Estimates for ideal, clean interfaces

chromium aluminum carbide (0001) [P6₃/mmc]/tellurium(101̄0) [P3₁21] interface by surrogate r2SCAN+rVV10 (remark: this method failed a lab check: work of separation) => W_sep 3.2 J m-2